Machine-learning estimates, not calculations

Q: What does ML-estimated HSE06 give for chlorine at a carbon site paired with a potassium interstitial in 4H-SiC [P63mc]?
A: The binding energy with pair and constituents neutral is 1.46 eV.

Q: What does estimated HSE06 give for a complex of carbon on the zirconium site and a chromium atom at an interstitial site in monoclinic ZrO2?
A: The binding energy associated with C_Zr(-2) + Cr_i(-1) → C_Zr–Cr_i(-3) is 2.81 eV.

Q: What does ML-HSE06 give for interstitial N beside interstitial Cu in diamond cubic Si?
A: The complex binding energy for total charge 0 is 1.48 eV.

Task: estimate the ML-HSE06 result for the V_In-Cr_i pair in bixbyite In2O3.
Answer: binding energy, neutral complex from neutral partners 5.09 eV